Q: What does ML-r²SCAN+rVV10 give for Cd3ZnBe2S6 (space group Aem2, #39)?
A: The formation energy is -0.9 eV/atom.

Task: estimate the ML-r²SCAN+U result for RbVY2O8 (space group P-3m1, #164).
Answer: formation energy -2.6 eV/atom

Q: What does ML-r²SCANh give for LuCu6Ta7O22 (space group R-3)?
A: The formation energy is -2.5 eV/atom.

Task: estimate the ML-r²SCAN+rVV10 result for P9H6O4Ca (space group P21/c, #14).
Answer: formation energy -0.9 eV/atom

Q: What does ML-r2SCAN meta-GGA give for Hf3Sc5SiSe7 (space group P63mc, #186)?
A: The formation energy is -1.5 eV/atom.

Q: What does ML-r2SCAN meta-GGA give for Sc2Re3Os (space group P63/mmc, #194)?
A: The formation energy is -0.4 eV/atom.

Q: What does ML-r2SCAN meta-GGA give for Ba2Ac2YTi2GaO12 (space group P-1, #2)?
A: The formation energy is -3.4 eV/atom.

Q: What does ML-r2SCAN meta-GGA give for Os2PdB6 (space group Cmcm, #63)?
A: The formation energy is -0.1 eV/atom.